Values estimated by a neural network for materials that may not exist.

ML-DFT (r2SCAN) run on BaRh4B (P6/mmm, No. 191) (remark: without LO-TO splitting) finished: maximum zone-center phonon frequency (no LO-TO splitting) = 521 cm^-1
ML-DFT (r2SCAN) run on Ni16P3N (Cm) (remark: without LO-TO splitting) finished: maximum zone-center phonon frequency (no LO-TO splitting) = 530 cm^-1
ML-DFT (r2SCAN) run on CuMnS2 (P63/mmc, No. 194) (remark: without LO-TO splitting) finished: maximum zone-center phonon frequency (no LO-TO splitting) = 389 cm^-1
ML-DFT (r2SCAN) run on RbGd(SeO3)Cl2 (P21/c, No. 14) (remark: without LO-TO splitting) finished: maximum zone-center phonon frequency (no LO-TO splitting) = 855 cm^-1
ML-DFT (r2SCAN) run on HfCoP (F-43m, No. 216) (remark: without LO-TO splitting) finished: maximum zone-center phonon frequency (no LO-TO splitting) = 331 cm^-1
ML-r2SCAN+U run on MnFe(AmO4)2 (Pmn21, No. 31) (remark: without LO-TO splitting) finished: maximum zone-center phonon frequency (no LO-TO splitting) = 699 cm^-1
ML-r2SCAN+rVV10 run on SrCa4Cu8Sn3Te16 (Cc, No. 9) (remark: without LO-TO splitting) finished: maximum zone-center phonon frequency (no LO-TO splitting) = 220 cm^-1
ML-DFT (r2SCAN) run on Cu7Ag3 (P63mc, No. 186) (remark: without LO-TO splitting) finished: maximum zone-center phonon frequency (no LO-TO splitting) = 240 cm^-1